Surrogate-model predictions

ML-estimated HSE06 predicts that the manganese–manganese complex (Mn_Al–Mn_Al) in aluminium nitride has a binding energy E_b for (Mn_Al-Mn_Al)⁻¹ formed from Mn_Al⁻¹ + Mn_Al⁰ (isolated defects minus complex) of 0.44 eV.

ML-predicted HSE06 predicts that the phosphorus–cadmium complex (P_Ge–Cd_Ge) in α-quartz germanium oxide has a binding energy E_b for (Cd_Ge-P_Ge)⁰ formed from Cd_Ge⁻¹ + P_Ge⁺¹ (isolated defects minus complex) of 1.41 eV.

surrogate HSE06 gives the chlorine–calcium complex (Cl_O–Ca_Al) in θ-aluminium oxide a binding energy E_b for (Ca_Al-Cl_O)⁺² formed from Ca_Al⁺¹ + Cl_O⁺¹ (isolated defects minus complex) of 0.41 eV.

estimated HSE06 predicts that the hydrogen–chromium complex (H_i–Cr_i) in hexagonal lanthanum(III) oxide has a binding energy E_b for (Cr_i-H_i)⁺¹ formed from Cr_i⁰ + H_i⁺¹ (isolated defects minus complex) of 0.81 eV.

ML-estimated HSE06 predicts that the iron–beryllium complex (Fe_In–Be_In) in bixbyite indium sesquioxide has a binding energy E_b for neutral defects (isolated defects minus complex) of 0.31 eV.

ML-estimated HSE06 gives Mg on Ga's site next to Sc on Ga's site in zinc-blende GaAs [F-43m] a binding energy E_b for (Mg_Ga-Sc_Ga)⁻¹ formed from Mg_Ga⁻¹ + Sc_Ga⁰ (isolated defects minus complex) of 0 eV.

estimated HSE06 gives the potassium–molybdenum complex (K_i–Mo_Si) in sinoite (disilicon dinitride oxide) a binding energy E_b for (Mo_Si-K_i)⁻² formed from Mo_Si⁻¹ + K_i⁻¹ (isolated defects minus complex) of 0.73 eV.

ML-predicted HSE06 gives the vacancy–strontium complex (V_O–Sr_Ga) in beta-gallia a binding energy E_b for E_F at midgap (isolated defects minus complex) of 1.77 eV.

ML-HSE06 predicts that the lithium–yttrium complex (Li_i–Y_Ga) in gallium mononitride has a binding energy E_b for neutral defects (isolated defects minus complex) of 0.11 eV.

ML-predicted HSE06 predicts that F on O's site next to Si on Zr's site in HfZrO4 [Pc] (an ordered alloy) has a binding energy E_b for (F_O-Si_Zr)⁻³ formed from F_O⁻¹ + Si_Zr⁻² (isolated defects minus complex) of 0.8 eV.

estimated HSE06 predicts that a vacancy of Te next to interstitial C in ZnTe [F-43m] has a binding energy E_b for (V_Te-C_i)⁰ formed from V_Te⁰ + C_i⁰ (isolated defects minus complex) of 1.93 eV.

ML-estimated HSE06 predicts that the sulfur–chromium complex (S_Si–Cr_Si) in elemental silicon has a binding energy E_b for (Cr_Si-S_Si)⁺² formed from Cr_Si⁰ + S_Si⁺² (isolated defects minus complex) of 1.13 eV.

ML-estimated HSE06 predicts that the copper–iron complex (Cu_i–Fe_In) in indium monophosphide has a binding energy E_b for neutral defects (isolated defects minus complex) of 1.25 eV.

ML-predicted HSE06 gives F on C's site next to Sb on C's site in 4H-SiC [P63mc] a binding energy E_b for neutral defects (isolated defects minus complex) of 2.21 eV.

ML-predicted HSE06 predicts that Cl on Se's site next to La on W's site in 2H-WSe2 [P63/mmc] has a binding energy E_b for neutral defects (isolated defects minus complex) of 2.07 eV.

ML-HSE06 predicts that vanadium in an interstitial position next to a native sulfur interstitial in molybdenite (molybdenum(IV) sulfide) [#194] has a binding energy E_b for (S_i-vanadium_i)⁺¹ formed from S_i⁰ + vanadium_i⁺¹ (isolated defects minus complex) of 1.08 eV.